Rough figures, taken from calculations and perturbed at random.

The approximate HSE number for the pair binding energy (neutral pair from neutral constituents, positive = bound) of the La–H complex (La_{Hf}–H_{i}) in monoclinic ordered Hf0.5Zr0.5O2 (Pc, No. 7, ordered arrangement of the alloy atoms) is 4.29 eV.
[approximate HSE] The pair binding energy (neutral pair from neutral constituents, positive = bound) for the O–vacancy complex (O_{S}–V_{S}) in 2H-MoS2 (P6_3/mmc, No. 194) is 0.29 eV.
Using approximate HSE, we find that the pair binding energy (neutral pair from neutral constituents, positive = bound) for the B–N complex (B_{Al}–N_{i}) in aluminum nitride AlN is about 1.52 eV.
The pair binding energy (neutral pair from neutral constituents, positive = bound) for the Mg–H complex (Mg_{Hf}–H_{i}) in monoclinic HfO2 (P2_1/c, No. 14), according to approximate HSE, is about 4.65 eV.
For reference, the approximate HSE pair binding energy (neutral pair from neutral constituents, positive = bound) for Sn on In's site next to Zn on In's site in bixbyite In2O3 (Ia-3) is 2.5 eV.
Estimated pair binding energy (neutral pair from neutral constituents, positive = bound) for the Si–Si complex (Si_{In}–Si_{In}) in bixbyite In2O3 (approximate HSE): 0.17 eV.
Next is the Mg–O complex (Mg_{In}–O_{P}) in indium phosphide InP, where approximate HSE puts the pair binding energy (neutral pair from neutral constituents, positive = bound) at 1.90 eV.
Approximate HSE predicts the pair binding energy (neutral pair from neutral constituents, positive = bound) for the N–Zr complex (N_{O}–Zr_{In}) in bixbyite In2O3 to be about 1.25 eV.
For the Mg–Cu complex (Mg_{Hf}–Cu_{i}) in monoclinic HfO2 (P2_1/c, No. 14), we find the approximate HSE pair binding energy (neutral pair from neutral constituents, positive = bound) to be about 6.0 eV.
According to approximate HSE, the pair binding energy (neutral pair from neutral constituents, positive = bound) for Al on In's site next to Ga on In's site in bixbyite In2O3 (Ia-3) equals 0.2 eV.
For As on N's site next to F on N's site in wurtzite GaN (P63mc), the approximate HSE pair binding energy (neutral pair from neutral constituents, positive = bound) is 0.95 eV.
Evaluating the pair binding energy (neutral pair from neutral constituents, positive = bound) for the Si–H complex (Si_{Zr}–H_{i}) in baddeleyite (ZrO2) with approximate HSE gives 1.2 eV.
In this work, the pair binding energy (neutral pair from neutral constituents, positive = bound) for Ga on Cd's site next to In on Cd's site in zinc-blende CdTe (F-43m) at the approximate HSE level is -0.33 eV.
The approximate HSE result for the pair binding energy (neutral pair from neutral constituents, positive = bound) of the Cd–Ga complex (Cd_{Ga}–Ga_{i}) in gallium nitride GaN is 3.38 eV.
The short answer is that the approximate HSE pair binding energy (neutral pair from neutral constituents, positive = bound) for the H–H complex (H_{i}–H_{i}) in Ge is about 2.78 eV.
Within approximate HSE, the pair binding energy (neutral pair from neutral constituents, positive = bound) for the F–F complex (F_{i}–F_{i}) in alpha-quartz SiO2 (remark: the host may rearrange around F_i–F_i(0); F_i can rearrange into a lower defect) comes to 1.7 eV.
Approximate HSE predicts the pair binding energy (neutral pair from neutral constituents, positive = bound) for the Sc–H complex (Sc_{Hf}–H_{i}) in monoclinic ordered Hf0.5Zr0.5O2 (Pc, No. 7, ordered arrangement of the alloy atoms) to be about 4.58 eV.
